C4H4Li2O6 [P21/c]; ML-r2SCAN; electron effective mass along [001] 4 m_e
Sr3EuCl8 [I4/mmm]; ML-r2SCAN+rVV10; electron effective mass along [001] 1.0 m_e